Machine-learning estimates for materials that may not exist.

According to ML-r2SCAN+rVV10, Pd5Te4 (P2/c) has a reflection dip wavelength λ_dip of 446 nm.